monoclinic Ca5O6Sr (C2/m, no. 12), oxygen-site nitrogen by ML-r²SCAN with HSE06 band edges (remark: further charges may be stable) => (0/−1) level relative to the valence band maximum 2.5 eV
Nb15Pd (Pm-3m) by ML-DFT-r2SCAN => ΔH_f 0.0 eV/atom
Sn13H17BrO4 (P-1) by ML-DFT-HSE06 => estimated bandgap energy 2.1 eV
hexagonal As3Cr4GeMg2Sc (P63mc, no. 186) by ML-DFT-r2SCAN => bare plasma frequency ω_pl 1.5 eV